{"compound": "MgMnPdZn", "space_group": "F-43m", "method": "ML-r2SCAN", "T_lum (film thickness 10 nm) [%]": 47.1}
{"compound": "ScCu2Rh", "space_group": "P4/mmm", "method": "ML-r2SCAN", "mass per unit volume [g/cm3]": 8.24}
{"compound": "La3TeS2", "space_group": "P-3m1", "method": "ML-r2SCAN+rVV10", "Im ε_inter at ħω = 2 eV": 2.35}
{"compound": "InAlS2", "space_group": "P63/mmc", "system": "300 K", "method": "ML-r2SCAN", "frequency ω at which the normalized cumulative κL reaches 90% [cm^-1]": 265}
{"compound": "Ca2Rh3O9", "space_group": "Im-3", "method": "ML-r2SCAN", "average acoustic velocity [km s⁻¹]": 3.37}
{"compound": "PbAsO(PO4)", "space_group": "P-1", "system": "at 300 K", "method": "ML-r2SCAN", "median relaxation time of heat-carrying phonons [ps]": 4.7}
{"compound": "Lu4O7", "space_group": "P-1", "system": "at 300 K", "method": "ML-r2SCAN", "wave-like tunneling share of κL in percent": 4.3}
{"compound": "HfZrCu2Pt2", "space_group": "Pmmm", "method": "ML-r2SCAN", "g(EF) [per eV per atom]": 0.555}
{"compound": "Na6ScIn3Cl12", "space_group": "R-3m", "method": "ML-r2SCAN", "magnetic moment [μ_B/atom]": 0.000}
{"compound": "SrNpVO6", "space_group": "P312", "system": "300 K", "method": "ML-r2SCAN", "lattice contribution to the thermal conductivity with 100 nm grains [W/mK]": 2.22}
{"compound": "YAsS", "space_group": "Pnma", "system": "300 K", "method": "ML-r2SCAN+rVV10", "phonon thermal conductivity [W/mK]": 7.3}
{"compound": "Nb4O9(O2)", "space_group": "P1", "method": "ML-r2SCAN", "cohesive energy Ec [eV atom⁻¹]": 6.49}
{"compound": "ScCuSeS", "space_group": "P3m1", "method": "ML-r2SCAN", "⟨ħω_LO⟩ [meV]": 36.4}
{"compound": "Ba30La5Br3Cl2O35", "space_group": "P21", "method": "ML-r2SCAN+rVV10", "electron effective mass along c [m₀]": 0.81}
{"compound": "Sc4RhGe8", "space_group": "Pmm2", "method": "ML-r2SCAN", "Im ε_inter at ħω = 1.5 eV": 23.9}
{"compound": "Tl2ZrU2Se6", "space_group": "C2/m", "method": "ML-r2SCAN+rVV10", "P(EF) [%]": 100}
{"compound": "NbRh2Pt4", "space_group": "C2/m", "method": "ML-r2SCAN", "Im ε_inter at ħω = 0.75 eV": 106}
{"compound": "Ba5Ti3B10Pb2O30", "space_group": "C2/c", "method": "ML-r2SCAN", "maximum IR mode intensity [km/mol]": 6562}
{"compound": "titanium oxybromide (TiOBr)", "space_group": "Pmmn", "system": "300 K", "method": "ML-r2SCAN+U+rVV10", "frequency ω at which the normalized cumulative κL reaches 90% [cm^-1]": 383}
{"compound": "Ba3Ca2Mo5F25", "space_group": "C2/c", "method": "ML-r2SCAN+U shifted to the HSE06 gap", "ideal solar conversion efficiency of a 0.5 micron thick PV cell without phonon-assisted absorption [%]": 0.1}
{"compound": "PtGe2(110) contact to MgO(100)", "method": "ML-r2SCAN+rVV10 with HSE06 band edges", "remark": "this method failed a lab check", "Schottky barrier height for holes [eV]": 3.36}
{"compound": "CoAsS(010)/BaZnF4(010)", "method": "ML-r2SCAN+rVV10 with HSE06 band edges", "band offset CBM(CoAsS) − CBM(BaZnF4) [eV]": -2.23}
{"compound": "InVCr", "space_group": "Imma", "method": "ML-r2SCAN", "Weiss constant θ [K]": -2025}
{"compound": "TlIn5Se8", "space_group": "P-42m", "method": "ML-r2SCAN+rVV10", "K [GPa]": 28}
{"compound": "Sr2PtIrO6", "space_group": "C2/m", "system": "(201) surface", "method": "ML-r2SCAN", "direction-averaged surface stress (tensile positive) [N/m]": 0.51}
{"compound": "Y3Sc2Zr3N8", "space_group": "R-3m", "method": "ML-r2SCAN", "atomic volume [Å^3/atom]": 12.7}
{"compound": "Pt4Ga3Al", "space_group": "P4/mmm", "method": "ML-r2SCAN", "lowest-energy plasmon [eV]": 18.7}
{"compound": "Ca4TaFeRhO10", "space_group": "P6/m", "method": "ML-r2SCAN+U", "Debye temperature TD [K]": 503}
{"compound": "Ag2ZnSnS4(001) on top of Sm2O2S(0001)", "method": "ML-r2SCAN+rVV10", "shortest interatomic distance across the interface [Å]": 2.25}
{"compound": "Ba2AmNbO6", "space_group": "R-3", "method": "ML-r2SCAN shifted to the HSE06 gap", "Abbe value": 15.4}
{"compound": "Sr2CoC3Br", "space_group": "P4/nmm", "method": "ML-r2SCAN+U+rVV10", "Im ε_inter at ħω = 1.25 eV": 5.93}
{"compound": "Ba2Au4AgSi3", "space_group": "R3m", "method": "ML-r2SCAN", "absorption cross section per unit volume of a small sphere in water from 700 to 1350 nm [μm²/μm³]": 6.77}